Estimates, from a fitted model

# ML-estimated melting point [K]; ML-estimated highest optical mode frequency [wavenumbers]; ML-estimated bulk modulus [gigapascals]
cesium calcium iodide: 930 180 13
LiCd: 790 290 37
CsZnF3: 990 410 43
Cs2Co3: 720 330 16
Sr₅Mg₂F₁₄: 1500 470 72
Nd₂Hg₂O₅: 1500 630 100
BaRh₂Si₄S₆: 1400 540 78
Al₂BrF₇: 820 700 47
HoK3F6: 1300 450 34
BaCdGeSe4: 1200 300 30
DyNb₃Si₂B₂: 2400 610 180
Cs₂Dy₂HfSe₄Te₂: 1700 240 30
Cl3K2O7STm3: 1400 1000 47
YPb: 1700 140 60
K₀.₇Cs₀.₃Cl: 950 150 17
K₂TlI₅: 590 140 10
RbNa₅Cu₈O₁₁: 1200 670 59
Cl6Cs3Er: 1100 260 16
P₆I₄S₂: 570 540 14
ordered Cs₀.₅K₀.₅Br: 910 110 14
SBr₂O: 240 990 7.3
C₄Ga₂N₄Zn: 790 2300 33
Ce5In3: 1400 150 44
Sm₂₆In₉Ir₈: 1300 170 64